Estimated by a model fitted to DFT

formula & space group & system & functional & remark & result \\
\hline
3C-silicon carbide & F-43m & carbon vacancy adjacent to an interstitial chromium atom & ML-HSE & shallow levels aren't counted & transition level above valence band (+1/0) 1.91 eV \\
α-quartz silica & - & oxygen-site carbon adjacent to the silicon self-interstitial & ML-HSE & shallow levels aren't counted & transition level above valence band (+3/+2) 0.16 eV \\
monoclinic hafnium oxide & - & hafnium-site boron adjacent to the oxygen self-interstitial & ML-estimated HSE & shallow levels aren't counted & transition level above valence band (-1/-3) 2.66 eV \\